Machine-learning estimates for real and hypothetical materials.

We ran ML-r²SCAN on Zr3Cr2P3W (P-43m) and found that its mean linear thermal expansion at 300 K is 8.1 ppm/K.
We ran ML-r²SCAN on a-LaTiOx (La:Ti = 70:30) (remark: a learned potential made the glass) and found that its static dielectric constant is 24.5.
We ran ML-r²SCAN on the Sc2Pt/ZnS(110) interface and found that its interface energy is -0.97 J/m².
We ran ML-r²SCAN on C6H12CoN8O8 (P-1) and found that its electronic permittivity is 3.00.
We ran ML-r²SCAN on crystalline TaYN2/HfO2, with 7 O/nm² at the interface (remark: a learned potential made the glass) and found that its unrelaxed work of separation is 4.13 J/m².
When PuNb4O12 (Im-3) is calculated with ML-HSE06, the estimated band gap is 2.94 eV.
When AlF3(11−20) covered by Sn(100) is calculated with ML-r2SCAN+rVV10 with HSE06 band edges, the electron barrier is 1.35 eV.
When amorphous Si71Ta29 oxynitride with 40% N is calculated with ML-HSE06 (remark: a learned potential made the glass), the estimated gap with tail states is 3.23 eV.
When WO3(−101) covered by Ni(111) is calculated with ML-r2SCAN+rVV10 with HSE06 band edges, the electron barrier is 0.00 eV.
We ran ML-r²SCAN on HgAuTe2 (C2/m) and found that its resistivity at 300 K is 41.2 μΩ cm.
We ran ML-HSE06+SOC on the interface of In0.25Al0.25Ga0.5As0.75P0.25 with In0.1875Al0.0625Ga0.75As on InP(001) (remark: this method failed a lab check) and found that its electron barrier from the first layer into the second is -0.31 eV.
We ran ML-r²SCAN on Ba8IrNAu2 (P2/m) and found that its formation energy is -0.47 eV/atom.
We ran ML-r2SCAN+U on K2NaCrO4 (I-4) and found that its electron effective mass is 8.3 m_e.
When vacancy-mediated zinc self-diffusion in ZnGa6Al2 (P-6m2) (path: the easiest) is calculated with ML-r2SCAN on a learned potential's paths, the migration barrier is 0.50 eV.
When Au in dilute solid solution in tungsten (W) (Pm-3n) is calculated with ML-r²SCAN, the heat of solution from its element is 1.41 eV.
We ran ML-PBE0 on Sr3Si6O6(CN2)3N4 (P3) and found that its static dielectric constant is 8.3.